Properties predicted by machine learning for known or invented materials (not calculations).

AlGa2Sb3 [Cc], Mn atom occupying a Ga lattice site; ML-r²SCAN+rVV10 with HSE06 band edges (remark: further charges may be stable); transition level ε(0/-) measured down from the CBM: 1.14 eV
K4Al3Sn3O12I [P-43n]; ML-DFT-r2SCAN; average phonon frequency: 350 cm^-1
HoTl(110) (Pm-3m) on BAsO4(100) (I-4); ML-r²SCAN+rVV10; minimum atom–atom distance between film and substrate: 2.04 angstrom
Zr7Ag2W2N5 [Cmcm]; ML-DFT-r2SCAN; rms Fermi velocity ⟨v_F²⟩^(1/2): 3.97 ×10⁵ m/s
InxGa1−xAs (x = 0.8125)/In0.75Ga0.25P0.625Sb0.375 heterostructure, coherently strained to (001)-oriented In0.5625Ga0.4375As; ML-HSE06+SOC; estimated band gap Eg of the first layer: 0.420 eV
TeF2 [P41212], at 300 K; ML-DFT-r2SCAN; κL along c: 1.35 W/m·K
B11H16F2N2OPd [C2]; ML-r²SCAN+rVV10 shifted to the HSE06 gap; refractive index in the long-wavelength limit: 1.76
CsNa2CeBr6 [R3]; ML-r²SCAN+U shifted to the HSE06 gap; refractive index in the long-wavelength limit: 1.63
Zn2ZrO4 [Pbam]; ML-DFT-r2SCAN; net spin moment: 0.000 μ_B/atom
Na2Sr2CoRh5O14 [P21/c]; ML-DFT-r2SCAN; spin polarization at the Fermi level: -92 %
Ta3Mo2 [I4/mmm]; ML-DFT-r2SCAN; mean sound velocity vm: 2.37 km s⁻¹
Fe7B9C6 [C2/c]; ML-DFT-r2SCAN; minimum unscreened ħω_p over polarizations: 1.30 eV
P63/mmc Ti2AlC(0001) on C2/m AlWO4(20-1); ML-r²SCAN+rVV10 with HSE06 band edges (remark: this method failed a lab check); hole Schottky barrier: 1.99 eV
BaBeCl2F2 [P-62m], at 300 K; ML-r²SCAN+rVV10; ω at 50% κph accumulation: 48.6 cm^-1
Ca4Mn3O3(GaO3)3(CO3) [P63]; ML-r²SCAN+U and HSE06; ωLO,max: 1307 cm^-1
NaSrScMoO6 [Pc]; ML-DFT-r2SCAN; average volume per atom: 12.2 A^3/atom
Ga7ScP8 [F-43m], C atom occupying a P lattice site; ML-r²SCAN with HSE06 band edges (remark: further charges may be stable); transition level ε(0/-) measured down from the CBM: 2.09 eV
Rb2Ge3Nb2O12 [P-1]; ML-HSE06, of the electrons alone, at long wavelengths; optical index n: 1.81
Pt4Cu3Ga [I4/mmm]; ML-DFT-r2SCAN; imaginary part of the interband dielectric function at 2 eV: 18.3
Hf4RhP [P4/mcc]; ML-DFT-r2SCAN; mean sound velocity vm: 2.32 km s⁻¹
RaLaScO4 [Imma]; ML-r²SCAN shifted to the HSE06 gap; ideal solar cell efficiency for a 0.5 μm thick absorber with direct absorption only: 0.0 %
K6ZnO4 [P63mc]; ML-r²SCAN shifted to the HSE06 gap; refractive index at 589 nm (E ⊥ c): 1.80
Li2Al2OS3 [C2], at 300 K; ML-DFT-r2SCAN; ω at 90% κph accumulation: 175 cm^-1
AgTlUTe3 [Cmcm]; ML-r²SCAN+rVV10 shifted to the HSE06 gap; photon energy at which the direct absorption coefficient reaches 10 μm⁻¹: 1.86 eV